Estimates, from a fitted model

For each compound: ML-estimated polycrystalline shear modulus [GPa]; ML-estimated Debye temperature [K]; ML-estimated Youngs modulus [GPa]; ML-estimated energy of formation [eV/atom]
Ga₆P (gallium phosphide) is 36, 288, 90, -0.13
Ba₂Ga₄O₂₁Pr₆Ru₂ is 64, 413, 167, -2.86
hexagonal Zr₀.₉₇B₀.₀₃ (zirconium boride) (P6₃/mmc, no. 194) is 37, 279, 98, -0.11
FORh is 58, 395, 149, -1.30
Al₃Ho₁₀MgNiPd₃ is 30, 222, 81, -0.59
Fe₂O₆S is 48, 484, 126, -1.61
Si₂₀Te₇ is 25, 281, 63, -0.07
SrDy₂Ga₂O₇ (strontium dysprosium gallium oxide) is 77, 478, 197, -3.14
RbSrCl3 (Pm-3m) is 11, 201, 27.4, -2.62
intermetallic Ce₀.₇₂Sr₁.₂₈AlNi₉ is 55, 345, 149, -0.25
Hf0.4Ti0.6B2 is 260, 918, 568, -1.09
Ca₀.₉₂Sr₀.₀₈SiO₃ is 53, 579, 130, -3.39
Sr₀.₅Ba₀.₅CoO₃ (strontium barium cobalt oxide) is 55, 386, 140, -2.00
Ca₂Ge₄O₁₂Zr is 46, 468, 124, -2.62
Be₃O₈Sb₂ is 100, 644, 255, -2.30
Mg₀.₄₁Fe₂.₅₉O₄ (magnesium iron oxide) is 65, 565, 179, -1.86
SnTi3Se4 is 39, 284, 99, -1.13
EuNiS₂ (europium nickel sulfide) is 32, 283, 81, -1.43
Ti3Ge0.08Sn0.92C2 is 120, 628, 280, -0.86
arsenic pentachloride is 4.4, 149, 11.5, -0.59
AsCdPSr₂ is 29, 262, 72, -1.03
Br₃Cl₂Nb is 7.1, 136, 18.5, -1.14
hexagonal GaTi₃WC (gallium titanium tungsten carbide) (P6₃/mmc, no. 194) is 110, 451, 270, -0.61
Br₃I is 5.3, 111, 13.9, -0.16
Mg₀.₇Co₀.₃FeBO₄ is 76, 636, 198, -2.32
InAl4Sb5 is 28, 269, 70, -0.23
trigonal H₂O₂Sr (P3̄m1, no. 164) is 19, 335, 48.1, -2.01
Ca0.99Sr0.01CO3 is 34, 497, 84, -2.53
Ce₆O₁₃Te₂ is 45, 339, 117, -3.15
Ba₀.₄₂Ni₄Sn₂.₈₅Sb₉.₁₅ (barium nickel tin antimonide) is 42, 255, 107, -0.26
Lu₅Si₄ (lutetium silicide) is 59, 306, 148, -0.83
Dy₀.₆₁Pt₀.₃₉CoSb (dysprosium platinum cobalt antimonide) is 52, 270, 139, -0.67